Estimated by a model fitted to DFT

VTc(110) on Ba2ZrS4(001); ML-estimated r2SCAN+rVV10 (remark: this method failed a lab check: work of separation); work per unit area to separate the interface into two free surfaces 1.75 J/m2
Al(111) on CuRhO2(10-11); ML-estimated r2SCAN+rVV10 (remark: this method failed a lab check: work of separation); work per unit area to separate the interface into two free surfaces 3.07 J/m2
HoHg(111) on Ru(0001); ML-estimated r2SCAN+rVV10; work per unit area to separate the interface into two free surfaces 3.39 J/m2
Ru2B3(10-10) on Sn(100); ML-estimated r2SCAN+rVV10; work per unit area to separate the interface into two free surfaces 2.16 J/m2
B6O(0001) on LaBr3(10-10); ML-estimated r2SCAN+rVV10; work per unit area to separate the interface into two free surfaces 0.48 J/m2
Pnma SrRuO3(100) on Pm-3m HfIr3(110); ML-estimated r2SCAN+rVV10; work per unit area to separate the interface into two free surfaces 3.13 J/m2
Ti3SiC2(0001) on monoclinic HfZrO4(001) [ferroelectric hafnia (100)]; ML-estimated r2SCAN+rVV10 (remark: this method failed a lab check: work of separation); work per unit area to separate the interface into two free surfaces 3.27 J/m2
I4/mcm CuAl2(101) on P63/mmc Al5C3N(0001); ML-estimated r2SCAN+rVV10 (remark: this method failed a lab check: work of separation); work per unit area to separate the interface into two free surfaces 1.17 J/m2
Cr3C2(001) on CoGe2(111); ML-estimated r2SCAN+rVV10; work per unit area to separate the interface into two free surfaces 3.69 J/m2
Y(0001) on NiGe(011) (MnP structure); ML-estimated r2SCAN+rVV10 (remark: this method has passed no lab check, and failed one on pairs that react); reversible work per unit area to separate the interface into two free surfaces 3.25 J/m2
P42/mnm Ti2N(110) on Cmmm Ta5B6(010); ML-estimated r2SCAN+rVV10; work per unit area to separate the interface into two free surfaces 4.97 J/m2
Fm-3m Pt(100) on Fm-3m Cu(110); ML-estimated r2SCAN+rVV10; work per unit area to separate the interface into two free surfaces 3.95 J/m2